Predictions of a model fitted to DFT (not first-principles results)

tetragonal ordered Mg0.4Cd0.6Se (No. 119), Se(Cd) center by ML-hybrid DFT (HSE06) (remark: further charges may be stable) => (+1/0) thermodynamic transition level above the valence band edge 0.61 eV
monoclinic SrCuN (001) (No. 15) by ML-RPBE => nitrogen adsorption energy calculated with the RPBE functional 0.87 eV
Fm-3m TiN(100) on F-43m InP(110) by ML-r2SCAN+rVV10 with HSE06 band edges (remark: this method failed a lab check) => E_c − E_F at the interface 0.37 eV
non-crystalline Y0.43Al0.35Si0.22O1.61 by ML-DFT (r2SCAN) (remark: a learned potential made the glass) => zero-frequency dielectric constant 11.5
monoclinic CsLaSiO4 (No. 14) by ML-hybrid DFT (HSE06) => estimated E_g 6.21 eV
tetragonal Ca5Mg (214) (No. 123) by ML-DFT (r2SCAN) => γ_surf 0.55 J/m^2
a-ZrBaO3 deposited on indium arsenide by ML-r2SCAN with hybrid band edges (remark: a learned potential made the glass; this method failed a lab check) => conduction-edge offset (ZrBaO3 relative to InAs) 3.15 eV
barium germanate (001) (P2_12_12_1)/germanium (111) (Fd-3m) by ML-r2SCAN+rVV10 (remark: this method failed a lab check) => work of separation (WoS) 0.84 J/m^2
orthorhombic SrMgIn14Ag2S24 (No. 65) by ML-r2SCAN+rVV10 => estimated E_g 0.33 eV
rhombohedral Ba7Zr(BO3)6 (No. 148), H(O) center by ML-DD-RSH-CAM (remark: further charges may be stable) => (+1/0) thermodynamic transition level above the valence band edge 5.59 eV
Pna21 ZnSiN2(010) on I4/m Ba2CaWO6(001) by ML-r2SCAN+rVV10 (remark: this method failed a lab check) => work of separation (WoS) 2.34 J/m^2
hafnium monosilicide (001) (Pnma) contact on Sc4C3 (100) (I-43d) by ML-r2SCAN+rVV10 with HSE06 band edges (remark: this method failed a lab check) => E_c − E_F at the interface 0.62 eV
cubic ordered ZnTe0.875Se0.125 (No. 216) by ML-r2SCAN+rVV10 => shear modulus of elasticity 25.3 GPa
amorphous La43Si38Sc19 oxynitride with 43% N by ML-r2SCAN+rVV10 (remark: a learned potential made the glass) => formation energy -2.64 eV/atom
CoScS (F-43m) by ML-r2SCAN+rVV10 => shear modulus of elasticity 83 GPa
monoclinic Sm2(CN2)3 (310) (No. 12) by ML-DFT (r2SCAN) (remark: 4f levels left out) => E_vac − E_VBM 5.49 eV